Estimates for ideal, clean interfaces

When P-62m TaN(11-20) on Im-3m Ta(110) is calculated with estimated r²SCAN+rVV10, the interface separation energy is 4.85 J/m².
When Pm-3m HfRu(111) on P6422 TaSi2(10-10) is calculated with estimated r²SCAN+rVV10, the interface separation energy is 4.75 J/m².
When orthorhombic Ag3Sn (001) on cubic LaBi (100) is calculated with estimated r²SCAN+rVV10, the interface separation energy is 1.17 J/m².
We ran estimated r²SCAN+rVV10 on orthorhombic Ti6Ge5 (010) on orthorhombic Pd3B (001) and found that its interface separation energy is 3.25 J/m².
When orthorhombic CuTe (001) on tetragonal ZnCN2 (110) is calculated with estimated r²SCAN+rVV10 (remark: this method failed a lab check: work of separation), the interface separation energy is 0.27 J/m².
We ran estimated r²SCAN+rVV10 on Pnma Ni2Si(101) on F-43m GaSb(111)A (remark: this method failed a lab check: work of separation) and found that its interface separation energy is 1.88 J/m².
We ran estimated r²SCAN+rVV10 on cubic NaF (100) on rhombohedral KBrO3 (11-20) and found that its interface separation energy is 0.34 J/m².
We ran estimated r²SCAN+rVV10 on F-43m InAs(100) on P-43n Ag3PO4(100) and found that its interface separation energy is 1.32 J/m².
When hexagonal NdGa2 (0001) on hexagonal MoN (11-20) is calculated with estimated r²SCAN+rVV10, the interface separation energy is 3.25 J/m².
We ran estimated r²SCAN+rVV10 on Cmce CoGe2(110) on Fm-3m LaH2(110) and found that its interface separation energy is 2.1 J/m².
When P6222 NbSi2(10-10) on Fm-3m Rb2Se(110) is calculated with estimated r²SCAN+rVV10 (remark: this method failed a lab check: work of separation), the interface separation energy is 0.97 J/m².
We ran estimated r²SCAN+rVV10 on AgMg (110) on top of CaTiO3 (001) (remark: this method failed a lab check: a work of adhesion's change between two substrates) and found that its work of interfacial separation per unit area is 1.09 J/m².
We ran estimated r²SCAN+rVV10 on tetragonal Fe2B (001) on cubic NbN (100) and found that its interface separation energy is 2.88 J/m².
We ran estimated r²SCAN+rVV10 on cubic V3Sb (110) on tetragonal Ti5Se4 (100) and found that its interface separation energy is 2.46 J/m².
When cubic HoRh (100) on trigonal ZrSe2 (0001) is calculated with estimated r²SCAN+rVV10 (remark: this method failed a lab check: work of separation), the interface separation energy is 1.89 J/m².
We ran estimated r²SCAN+rVV10 on P63/mcm Ta5N6(0001) on P63/mmc AuSn(10-11) and found that its interface separation energy is 2.24 J/m².
We ran estimated r²SCAN+rVV10 on tetragonal Hf3Si2 (111) on cubic PrMg (100) and found that its interface separation energy is 2.44 J/m².
When cubic Ir2P (110) on cubic Na2Se (110) is calculated with estimated r²SCAN+rVV10 (remark: this method failed a lab check: work of separation), the interface separation energy is 1.1 J/m².
We ran estimated r²SCAN+rVV10 on hexagonal YCu5 (11-21) on cubic TmIn3 (110) and found that its interface separation energy is 2.45 J/m².
When cubic TbTe (100) on tetragonal AuI (001) is calculated with estimated r²SCAN+rVV10 (remark: this method failed a lab check: work of separation), the interface separation energy is 0.62 J/m².
We ran estimated r²SCAN+rVV10 on hexagonal Lu (10-10) on trigonal Sc2C (0001) and found that its interface separation energy is 2.32 J/m².
When R-3m LiPb(11-20) on Fd-3m CoCr2O4(110) is calculated with estimated r²SCAN+rVV10 (remark: this method failed a lab check: work of separation), the interface separation energy is 1.77 J/m².
When I4/mcm Mo2B(001) on I4/mcm Cr5B3(101) is calculated with estimated r²SCAN+rVV10, the interface separation energy is 6.16 J/m².
We ran estimated r²SCAN+rVV10 on Pm-3m YbIn(100) on P-3m1 Ho2O2Se(01-11) (remark: this method failed a lab check: work of separation) and found that its interface separation energy is 1.67 J/m².
When Fm-3m Pd(111) on Fm-3m Rh(100) is calculated with estimated r²SCAN+rVV10, the interface separation energy is 4.25 J/m².
We ran estimated r²SCAN+rVV10 on R-3m Bi(01-12) on Fm-3m CoSi2(110) and found that its interface separation energy is 1.35 J/m².
We ran estimated r²SCAN+rVV10 on TiSi2 (001) (Fddd) on hexagonal WS2 (0001) (remark: this method failed a lab check: work of separation) and found that its interface separation energy is 0.59 J/m².
We ran estimated r²SCAN+rVV10 on cubic TbHg (100) on cubic BeSe (100) (remark: this method failed a lab check: work of separation) and found that its interface separation energy is 2.33 J/m².
We ran estimated r²SCAN+rVV10 on P6/mmm VB2(10-12) on R3m InSe(0001) (remark: this method failed a lab check: work of separation) and found that its interface separation energy is 1.15 J/m².
We ran estimated r²SCAN+rVV10 on cubic BaO (100) on tetragonal CuAlS2 (110) and found that its interface separation energy is 0.89 J/m².
When hexagonal Co (0001) on monoclinic ZnSiO3 (110) is calculated with estimated r²SCAN+rVV10 (remark: this method failed a lab check: work of separation), the interface separation energy is 1.33 J/m².
We ran estimated r²SCAN+rVV10 on P4/mmm TiAl(101) on Cmcm YGe(001) and found that its interface separation energy is 2.21 J/m².